formula; functional; remark; result
PbSnO3/NaTa0.5Sb0.5O3 heterojunction on a (001) BaTiO3 substrate; an ML model of a dielectric-dependent hybrid+SOC; this method failed a lab check; conduction band offset ΔEc (positive if lower in PbSnO3) 0.6 eV
KTa0.5Nb0.5O3/NaTa0.5Sb0.5O3 heterojunction on a (001) Ba0.5Sr0.5TiO3 substrate; an ML model of a dielectric-dependent hybrid+SOC; this method failed a lab check; conduction band offset ΔEc (positive if lower in KTa0.5Nb0.5O3) 1.2 eV
Ba0.5Ca0.5Zr0.75Sn0.25O3/PbHf0.25Ge0.75O3 on SrHfO3(001); an ML model of a dielectric-dependent hybrid+SOC; this method failed a lab check; conduction band offset ΔEc (positive if lower in Ba0.5Ca0.5Zr0.75Sn0.25O3) -1.9 eV
β-In0.25Ga1.75O3/β-AlIn0.5Ga0.5O3 heterojunction on a (001) β-Al0.25In0.5Ga1.25O3 substrate; an ML model of a dielectric-dependent hybrid+SOC; this method failed a lab check; conduction band offset ΔEc (positive if lower in β-In0.25Ga1.75O3) 0.3 eV
Sr0.5Pb0.5Zr0.75Sn0.25O3/Ba0.5Sr0.5HfO3 heterojunction on a (001) LaInO3 substrate; an ML model of a dielectric-dependent hybrid+SOC; this method failed a lab check; conduction band offset ΔEc (positive if lower in Sr0.5Pb0.5Zr0.75Sn0.25O3) 0.5 eV
SrZr0.5Ti0.5O3/KNbO3 heterojunction on a (001) PrScO3 substrate; an ML model of a dielectric-dependent hybrid+SOC; this method failed a lab check; conduction band offset ΔEc (positive if lower in SrZr0.5Ti0.5O3) -1.4 eV
KNbO3/PbSnO3 heterojunction on a (001) CaSnO3 substrate; an ML model of a dielectric-dependent hybrid+SOC; this method failed a lab check; conduction band offset ΔEc (positive if lower in KNbO3) 0.7 eV
BiAl0.5Sc0.5O3/YInO3 heterojunction on a (001) PrScO3 substrate; an ML model of a dielectric-dependent hybrid+SOC; this method failed a lab check; conduction band offset ΔEc (positive if lower in BiAl0.5Sc0.5O3) 1.0 eV